Surrogate-model predictions

{"formula": "Pnma HfSi(210) on a R-3m Bi(01-12) substrate", "xc": "ML-predicted r2SCAN+rVV10", "ideal work of separation (W_sep) [J/m²]": 1.3}
{"formula": "P63/mcm Mn5Ge3(10-10) on a P6/mmm ZrB2(10-11) substrate", "xc": "ML-predicted r2SCAN+rVV10", "ideal work of separation (W_sep) [J/m²]": 2.8}